CaCu₂S₂ in P3̄m1, nickel at the copper position by ML-DD-RSH-CAM (remark: further charges may be stable) -> transition level above valence band (+1/0) 1.41 eV
Rb₂Zn₂Te₃ in C2/c by ML-r2SCAN+rVV10 -> shear modulus 12.1 GPa
P4/nmm Bi2OS2(001) on F-43m ZnSe(100), fit 2 by ML-r2SCAN+rVV10 with HSE06 band edges -> valence offset (film less substrate) -0.56 eV
interface of β-Ga₀.₇₅Al₁.₂₅O₃ with β-Ga₂O₃, (001) orientation, at the in-plane lattice constant of β-Lu₂O₃ by an ML model of a dielectric-dependent hybrid+SOC (remark: this method failed a lab check) -> hole barrier from the first layer into the second -0.17 eV
SnO₂-GeO₂-In₂O₃ glass (24.2 mol% GeO₂ and 5.3 mol% In₂O₃, balance SnO₂) by ML-r2SCAN+rVV10 (remark: a learned potential made the glass) -> formation energy -1.72 eV/atom
Hg₂TaO₄ in P2₁/c by ML-r2SCAN+U -> predicted band gap 2.34 eV
C₅H₁₃NO in P2₁2₁2₁, nitrogen vacancy migration, ion charge: 2, path: the easiest by ML-r2SCAN on a learned potential's paths -> migration barrier 1.26 eV
amorphous Zr0.9P0.1O2.05 on 4H-SiC by ML-r2SCAN with hybrid band edges (remark: a learned potential made the glass; this method failed a lab check) -> electron barrier 0.58 eV
interface of LaY₀.₇₅Sc₀.₂₅O₃ with BiIn₀.₇₅Sc₀.₂₅O₃, (001) orientation, at the in-plane lattice constant of BiSc₀.₂₅Ga₀.₇₅O₃ by an ML model of a dielectric-dependent hybrid+SOC (remark: this method failed a lab check) -> electron barrier from the first layer into the second -2.22 eV
CsNb₄Br₁₁ in Pmma, hydrogen interstitial, at the chemical potential limit most favorable to the defect by ML-r2SCAN+rVV10 with HSE06 band edges (remark: further charges may be stable) -> formation energy with Fermi level in mid gap 1.12 eV
Ta alloyed with Zr (T = 400 K) by ML-r²SCAN -> free energy of segregation to grain boundaries -0.55 eV
ThIF₃ in C2/m by ML-HSE -> predicted band gap 3.84 eV